Compound; Symmetry; Functional; Energy separation to the next conduction band [eV]
Co2PdBr8; R-3; ML-r2SCAN+rVV10; 0.07
monoclinic Ge5(BCl4)Cl9; P21/c, No. 14; ML-r2SCAN+rVV10; 0.00
CsRbMgSi; Amm2; ML-r2SCAN; 0.51
Rb4Au2BiP; Amm2; ML-r2SCAN+rVV10; 0.31